Estimates from a network trained on simulations for possibly hypothetical materials:

Formula	Symmetry	Case	Theory	Remark	Result
amorphous Zr-Ge-P-O (cation ratio Zr:Ge:P = 81:15:4)	-	-	ML-r²SCAN+rVV10	a learned potential made the glass	volumetric mass density 5.20 g/cm³
CaAs2	I4122	(100) surface, from the bulk band edges	ML-hybrid DFT (HSE06)	-	ionization potential (IP) 4.36 eV
Li3CuF6	R-3	-	ML-DFT (r2SCAN)	without LO-TO splitting	highest phonon wavenumber at q = 0 (without LO–TO splitting) 570 cm^-1
O4 Sr2	No. 12	substitutional promethium on the strontium site (PmSr)	an ML model of the study of a defect (r²SCAN, against HSE06's band edges, with one trapped carrier's self-interaction removed)	further charges may be stable	ΔH_f of the defect at E_F = E_VBM + E_g/2 in its most favorable growth limit 0.42 eV
C₁₅H₁₆N₄O	No. 2	-	ML-DFT (r2SCAN)	-	formation energy per atom -0.06 eV per atom
amorphous Si-Zr-B-O (cation ratio Si:Zr:B = 70:16:14)	-	-	ML-r²SCAN with HSE06's shift	a learned potential made the glass; this method failed a lab check	predicted Tauc-plot optical bandgap 6.11 eV
Ge6 Ni1(111̄)	No. 4	-	ML-DFT (r2SCAN)	-	work function φ 4.66 eV
Co3 Cu1	No. 59	-	ML-DFT (r2SCAN)	-	predicted E_g 0.00 eV